According to ML-r²SCAN+rVV10 with HSE06 band edges, I4/mmm TiAl3(112) on P212121 CdO2H2(001) (remark: this method failed a lab check) has an electron barrier of 0.33 eV.
At the ML-r²SCAN+rVV10 with HSE06 band edges level, cubic MgAg(111)/tetragonal Ga₂AsP(100) [zincblende (110)] (remark: this method failed a lab check) shows an electron barrier of 1.14 eV.
At the ML-r²SCAN+rVV10 with HSE06 band edges level, Fm-3m Ir(100) on Aea2 Si2CN4(100) (remark: this method failed a lab check) shows an electron barrier of 3.52 eV.
At the ML-r²SCAN+rVV10 with HSE06 band edges level, face-centered cubic Pd(111)/trigonal BaMg₂Sb₂(10-11), fit 2 (remark: this method failed a lab check) shows an electron barrier of 0.50 eV.
According to ML-r²SCAN+rVV10 with HSE06 band edges, α-Ta(110)/hexagonal MnTe(0001) (remark: this method failed a lab check) has an electron barrier of 0.91 eV.
At the ML-r²SCAN+rVV10 with HSE06 band edges level, cubic Fe(100)/cubic ZnSe(110) (remark: this method failed a lab check) shows an electron barrier of 0.62 eV.
According to ML-r²SCAN+rVV10 with HSE06 band edges, Pnma SrNbO3(100) on P-421m AgYTe2(001) (remark: this method failed a lab check) has an electron barrier of 0.12 eV.
According to ML-r²SCAN+rVV10 with HSE06 band edges, hexagonal NbN(10-10)/orthorhombic Sr₃As₄(110) (remark: this method failed a lab check) has an electron barrier of 0.62 eV.
According to ML-r²SCAN+rVV10 with HSE06 band edges, cubic ZrN(100)/orthorhombic CaTiO₃(100) (remark: this method failed a lab check) has an electron barrier of 0.17 eV.
At the ML-r²SCAN+rVV10 with HSE06 band edges level, cubic RhSi(110)/cubic Ca₃SnO(110) (remark: this method failed a lab check) shows an electron barrier of 0.63 eV.
According to ML-r²SCAN+rVV10 with HSE06 band edges, trigonal Ti₆O(0001)/orthorhombic Ca₃VN₃(010) (remark: this method failed a lab check) has an electron barrier of 0.41 eV.
According to ML-r²SCAN+rVV10 with HSE06 band edges, tetragonal CuAu(001)/orthorhombic OsP₂(101) (remark: this method failed a lab check) has an electron barrier of 0.79 eV.